1. BiNaTeSe (space group R-3m): ML-r2SCAN+rVV10 (remark: without LO-TO splitting) highest zone-center phonon frequency 171 cm⁻¹
2. Ga4Zn7Sr3 (space group C2/m): ML-r2SCAN (remark: without LO-TO splitting) highest zone-center phonon frequency 202 cm⁻¹
3. ErAgZn2Te4 (space group I-42m): ML-r2SCAN (remark: without LO-TO splitting) highest zone-center phonon frequency 177 cm⁻¹
4. GaZnCaNaS4 (space group Pc): ML-r2SCAN (remark: without LO-TO splitting) highest zone-center phonon frequency 368 cm⁻¹